Machine-learning estimates, not calculations

According to ML-r²SCAN+rVV10, cubic PbTiO$_3$ (110) with a ThCu$_2$P$_2$ (0001) overlayer has a work of separation W$_{sep}$ of 0.68 J/m^2.
According to ML-r²SCAN+rVV10, the interface between Sb (0001) and LaAlO$_3$ (10$\bar{1}$0) (remark: this method failed a lab check: a work of adhesion's change between two substrates) has a work of separation W$_{sep}$ of 0.36 J/m^2.
According to ML-r²SCAN+rVV10, Hf$_2$Te (001) with a V$_6$Si$_5$ (110) overlayer has a work of separation W$_{sep}$ of 1.72 J/m^2.
According to ML-r²SCAN+rVV10, Cu (111) with a CaTi$_2$O$_4$ (021) overlayer has a work of separation W$_{sep}$ of 2.63 J/m^2.